Surrogate-model predictions

At the estimated HSE06 level, a nearest-neighbor pair of W at a Hf site and C at an O site in monoclinic HfO2 (P21/c) shows a binding energy (positive if they attract) (C_O(-1) + W_Hf(+1) → C_O–W_Hf(0)) of 2.81 eV.